Rough figures, taken from calculations and perturbed at random.

We report the approximate r²SCAN segregation energy at the most favorable site for Ga dissolved in Au at 650 K as about -0.5 eV.
The approximate r²SCAN data give the segregation energy at the most favorable site for Ni in Pt at 400 K as -0.18 eV.
Here the segregation energy at the most favorable site for C in Mo at 500 K is given by approximate r²SCAN as -2.93 eV.
In approximate r²SCAN, the segregation energy at the most favorable site associated with Zn dissolved in Co at 550 K is about -0.26 eV.
The approximate r²SCAN number for the segregation energy at the most favorable site of Ti dissolved in Ir at 450 K is about -0.3 eV.
In the approximate r²SCAN description of P dissolved in Au at 450 K, the segregation energy at the most favorable site is about -0.49 eV.
The approximate r²SCAN prediction for the segregation energy at the most favorable site of B in Ti at 800 K is -0.77 eV.
Within approximate r²SCAN, the segregation energy at the most favorable site for Re dissolved in Rh at 500 K comes to -0.26 eV.
As for Pd dissolved in Mo at 900 K, the segregation energy at the most favorable site with approximate r²SCAN comes out at -1.99 eV.
Checked the approximate r²SCAN segregation energy at the most favorable site for O dissolved in Ta at 400 K and got -1.00 eV.
Method: approximate r²SCAN; property: segregation energy at the most favorable site; structure: Bi dissolved in Au at 750 K; value: -0.89 eV.
For the segregation energy at the most favorable site of Ca in Ta at 900 K, approximate r²SCAN yields -1.7 eV.
What does approximate r²SCAN give for the segregation energy at the most favorable site of Bi in Co at 850 K? about -1.48 eV.
